crystal	symmetry	case	theory	work function φ [eV]
Fe$_6$Ni$_5$Rh	Cmmm	(010) facet	ML-DFT-LDA	4.98